Surrogate-model predictions

estimated r2SCAN+rVV10 predicts that a Mo₅Si₃(101)/LiZn(110) junction has a work of separation per unit area of 2.6 J/m2.

estimated r2SCAN+rVV10 predicts that a SrRuO₃(010)/Hf₅Ge₃(10-10) junction has a work of separation per unit area of 4.7 J/m2.

estimated r2SCAN+rVV10 gives a Ti₃AlC(100)/As₂Se₃(010) junction (remark: this method failed a lab check: work of separation) a work of separation per unit area of 2.46 J/m2.

estimated r2SCAN+rVV10 predicts that Pnma YCuS2(100) on Pmn21 Cu2HgSiS4(010) has a work of separation per unit area of 0.71 J/m2.

estimated r2SCAN+rVV10 gives Pm-3m ErMg(110) on P-3m1 Ni2In3(0001) a work of separation per unit area of 2.45 J/m2.

estimated r2SCAN+rVV10 gives Pm-3m HfRu(111) on Im-3m K(100) a work of separation per unit area of 1.19 J/m2.

estimated r2SCAN+rVV10 predicts that a HoHg(100)/BaNb₄O₆(100) junction has a work of separation per unit area of 2.91 J/m2.

estimated r2SCAN+rVV10 predicts that an Y₄C₅(010)/TiSi₂(001) [Fddd] junction has a work of separation per unit area of 2.54 J/m2.

estimated r2SCAN+rVV10 gives a CaZrO₃(010)/InGaN₂(100) [wurtzite (11-20)] junction a work of separation per unit area of 2.55 J/m2.

estimated r2SCAN+rVV10 gives a TaNi₂(001)/YP(100) junction a work of separation per unit area of 2.47 J/m2.

estimated r2SCAN+rVV10 predicts that Fm-3m LiI(100) on Fm-3m GeTe(100) has a work of separation per unit area of 0.39 J/m2.

estimated r2SCAN+rVV10 gives Cmcm TiSi2(010) on Fdd2 Ag2O3(010) (remark: this method failed a lab check: work of separation) a work of separation per unit area of 9.35 J/m2.

estimated r2SCAN+rVV10 predicts that Cmcm ZrSi(001) on P63/mmc Pt2B(0001) has a work of separation per unit area of 3.75 J/m2.

estimated r2SCAN+rVV10 gives Cmc21 Ag2GeS3(110) on F-43m CdTe(100) a work of separation per unit area of 0.67 J/m2.

estimated r2SCAN+rVV10 gives P63/mmc Nb2GaC(0001) on Pna21 ZnSiN2(010) (remark: this method failed a lab check: work of separation) a work of separation per unit area of 3.59 J/m2.

estimated r2SCAN+rVV10 gives an AuSn(10-10)/Ru(10-10) junction a work of separation per unit area of 3.06 J/m2.

estimated r2SCAN+rVV10 gives a LaPt₂(110)/Sc₂Se₃(001) junction (remark: this method failed a lab check: work of separation) a work of separation per unit area of 1.45 J/m2.

estimated r2SCAN+rVV10 gives Fm-3m Mg2Si(110) on I-42d CuGaS2(110) a work of separation per unit area of 0.99 J/m2.

estimated r2SCAN+rVV10 gives Fd-3m Ge(110) on F-43m AlAs(110) a work of separation per unit area of 2.1 J/m2.

estimated r2SCAN+rVV10 predicts that a Gd₂BiO₂(101)/tetragonal MoO₂(100) junction has a work of separation per unit area of 1.51 J/m2.

estimated r2SCAN+rVV10 predicts that P63/mmc Be(0001) on Fm-3m NaCl(100) (remark: this method failed a lab check: work of separation) has a work of separation per unit area of 0.3 J/m2.

estimated r2SCAN+rVV10 gives Fm-3m BaF2(110) on Cmce P(010) a work of separation per unit area of 0.27 J/m2.

estimated r2SCAN+rVV10 gives a NdB₆(111)/Tc(0001) junction a work of separation per unit area of 3.08 J/m2.

estimated r2SCAN+rVV10 gives Ag(001) on top of ZrO₂(110) (polar orthorhombic hafnia type) (remark: this method failed a lab check: a work of adhesion's change between two substrates) an interface separation energy of 0.92 J/m2.

estimated r2SCAN+rVV10 predicts that a HfTe₃(001)/Pt₃Te₄(0001) junction has a work of separation per unit area of 0.36 J/m2.

estimated r2SCAN+rVV10 predicts that a ZrRu(100)/MgO(100) junction (remark: this method failed a lab check: work of separation) has a work of separation per unit area of 1.37 J/m2.

estimated r2SCAN+rVV10 predicts that Pnnm PtGe2(010) on P63/mmc La(0001) has a work of separation per unit area of 2.64 J/m2.

estimated r2SCAN+rVV10 gives a Sr₂Sn(001)/NaInSe₂(10-14) junction a work of separation per unit area of 0.86 J/m2.

estimated r2SCAN+rVV10 gives Aem2 Ta3S2(010) on P42/mnm IrO2(100) a work of separation per unit area of 2.19 J/m2.

estimated r2SCAN+rVV10 gives Pt₃Sn(111) on top of Ti-terminated 211 MAX-type Ti₂SC(0001) (remark: this method has passed no lab check, and failed one on pairs that react) an interface separation energy of 4.9 J/m2.

estimated r2SCAN+rVV10 gives a Pd₂B(101)/Pt₃Ge(112) junction a work of separation per unit area of 3.26 J/m2.

estimated r2SCAN+rVV10 predicts that Cmc21 Cs2S3(110) on F-43m GaAs(111)A has a work of separation per unit area of 0.49 J/m2.